formula  symmetry  system  method  result
V6Ge5  Ibam, orthorhombic  (010)-oriented surface  ML-RPBE  hydrogen adsorption energy calculated with the RPBE functional -0.6 eV
Pt8Ba5O4  Immm, orthorhombic  (001)-oriented surface  ML-DFT-r2SCAN  energy of hydrogen adsorption with the regularized-restored SCAN (r²SCAN) functional -0.4 eV
ScAl2Ge2  P-3m1  (01-11) surface  ML-RPBE  hydrogen adsorption energy calculated with the RPBE functional -0.3 eV
Li9Pt7  Pm-3m, cubic  (110)-oriented surface  ML-RPBE  OH adsorption energy (RPBE) -1.0 eV
W4IrAl2  I4/mmm  (001) surface  an ML model of the study of adsorption in HSE06+D4 (starting from r2SCAN's structures)  ΔE_ads of O (HSE06-D4) -1.4 eV
Cs2SnTe3O12  R-3m, rhombohedral  (10-14)-oriented surface  an ML model of the study of adsorption in HSE06 (starting from r2SCAN's structures)  HSE06 adsorption energy of OH 0.8 eV
Ag2Cu5Sn4Sb4  P-3m1  (0001) surface  ML-DFT-r2SCAN  energy of sulfur adsorption with the regularized-restored SCAN (r²SCAN) functional 0.1 eV
CrSnF7  Imma, orthorhombic  (110)-oriented surface  ML-RPBE  hydrogen adsorption energy calculated with the RPBE functional -0.3 eV
CaPtO2  R-3m, rhombohedral  (01-12)-oriented surface  an ML model of the study of adsorption in HSE06 (starting from r2SCAN's structures)  DFT-HSE06 adsorption energy of atomic hydrogen 0.0 eV
FeCrN2  P6_3/mmc, hexagonal  (10-13)-oriented surface  an ML model of the study of adsorption in HSE06+D4 (starting from r2SCAN's structures)  ΔE_ads of Cl (HSE06-D4) -1.8 eV
AlTeO2  P2/c, monoclinic  (100)-oriented surface  ML-DFT-r2SCAN  DFT-r2SCAN NH3 adsorption energy -0.8 eV
Ni2IrO5  C2/c  (110) surface  ML-RPBE  nitrogen adsorption energy calculated with the RPBE functional 1.5 eV
CsTa14W14N35  P-6, hexagonal  (0001)-oriented surface  ML-RPBE  oxygen adsorption energy calculated with the RPBE functional 1.6 eV
Hf3Ti4In3C2  Pmn2_1, orthorhombic  (010)-oriented surface  ML-BEEF-vdW, on RPBE's structures  adsorption energy ΔE_ads of CO calculated with the BEEF-vdW functional -2.4 eV
Sr3Ta2O8  C2/c  (110) surface  ML-RPBE  OH adsorption energy (RPBE) 1.4 eV
Ta4SbSe  Cmmm, orthorhombic  (001)-oriented surface  an ML model of the study of adsorption in HSE06+D4 (starting from r2SCAN+rVV10's structures)  ΔE_ads of H (HSE06-D4) -0.3 eV
Zn2O  I4/mcm, tetragonal  (211)-oriented surface  an ML model of the study of adsorption in HSE06 (starting from r2SCAN's structures)  DFT-HSE06 adsorption energy of atomic carbon 4.1 eV
MnAl4Te5  I4/mmm, tetragonal  (001)-oriented surface  an ML model of the study of adsorption in HSE06 (starting from r2SCAN+rVV10's structures)  DFT-HSE06 adsorption energy of atomic oxygen 0.0 eV
Sc2Pd2Ga3Ge  Cm, monoclinic  (010)-oriented surface  ML-RPBE  hydrogen adsorption energy calculated with the RPBE functional -0.2 eV
BiZnTe  P2_13, cubic  (100)-oriented surface  ML-DFT-r2SCAN  energy of sulfur adsorption with the regularized-restored SCAN (r²SCAN) functional -0.1 eV
CoTi3Se6  R-3  (11-20) surface  ML-RPBE  hydrogen adsorption energy calculated with the RPBE functional 0.2 eV
LaVOS2  C2/m  (010) surface  ML-DFT-r2SCAN  DFT-r2SCAN OH adsorption energy -1.0 eV
KGe3P3  C2/m, monoclinic  (11-1)-oriented surface  ML-RPBE  hydrogen adsorption energy calculated with the RPBE functional 0.5 eV
Sm2Sn2IrPt6  I-4, tetragonal  (100)-oriented surface  ML-DFT-r2SCAN  energy of hydrogen adsorption with the regularized-restored SCAN (r²SCAN) functional -0.7 eV